Compound	Method	Remark	Young's modulus [GPa]
hafnium silicon aluminum oxide glass (Hf0.65Si0.2Al0.15O1.925)	ML-r²SCAN+rVV10	a learned potential made the glass	130